Approximate values from a learned model for real and hypothetical materials (not first-principles results):

- cubic LaPt2(100)/PbFCl-type LaSF(001): ML-r²SCAN+rVV10 (remark: this method failed a lab check) ideal work of separation (W_sep) 1.50 J m⁻²
- tetragonal PbTiO3(100)/Cu2SnO3(010) (Cc): ML-r²SCAN+rVV10 (remark: this method failed a lab check) ideal work of separation (W_sep) 1.46 J m⁻²
- orthorhombic Ag3Sn(100)/cubic SiGe(110): ML-r²SCAN+rVV10 (remark: this method failed a lab check) ideal work of separation (W_sep) 1.59 J m⁻²
- hexagonal CrSi2(10-10)/orthorhombic CoB(210): ML-r²SCAN+rVV10 (remark: this method failed a lab check) ideal work of separation (W_sep) 3.96 J m⁻²
- tetragonal PdHg(110)/orthorhombic As2SO6(001): ML-r²SCAN+rVV10 (remark: this method failed a lab check) ideal work of separation (W_sep) 0.34 J m⁻²
- Fm-3m SrF2(110) on Pn-3m Cu2O(110): ML-r²SCAN+rVV10 (remark: this method failed a lab check) ideal work of separation (W_sep) 1.02 J m⁻²
- Pbam Ti9Se2(010) on Pnma TiB(001): ML-r²SCAN+rVV10 (remark: this method failed a lab check) ideal work of separation (W_sep) 3.34 J m⁻²
- tetragonal Cu2ZnSiTe4(001)/orthorhombic Sr2Nb2O7(010): ML-r²SCAN+rVV10 (remark: this method failed a lab check) ideal work of separation (W_sep) 0.54 J m⁻²
- cubic Fe3O4(100)/TiAl3-type NbGa3(101): ML-r²SCAN+rVV10 (remark: this method failed a lab check) ideal work of separation (W_sep) 2.20 J m⁻²
- Pbcm PbO(100) on I4/mmm BaO2(001): ML-r²SCAN+rVV10 (remark: this method failed a lab check) ideal work of separation (W_sep) 0.35 J m⁻²
- cubic Ar(110)/monoclinic As2Te3(100): ML-r²SCAN+rVV10 (remark: this method failed a lab check) ideal work of separation (W_sep) 0.12 J m⁻²
- cubic NdSe(100)/hexagonal ZnO(0001)A: ML-r²SCAN+rVV10 (remark: this method failed a lab check) ideal work of separation (W_sep) 2.17 J m⁻²
- B1 ThSe(100)/cubic CdF2(111): ML-r²SCAN+rVV10 (remark: this method failed a lab check) ideal work of separation (W_sep) 1.69 J m⁻²
- orthorhombic Ru2Si(010)/cubic Rb2TeCl6(111): ML-r²SCAN+rVV10 (remark: this method failed a lab check) ideal work of separation (W_sep) 0.64 J m⁻²
- cubic RuAl(110)/cubic BAs(110), lattice match 2: ML-r²SCAN+rVV10 (remark: this method failed a lab check) ideal work of separation (W_sep) 2.88 J m⁻²
- orthorhombic PtO2(110)/trigonal SrMg2As2(10-11): ML-r²SCAN+rVV10 (remark: this method failed a lab check) ideal work of separation (W_sep) 2.18 J m⁻²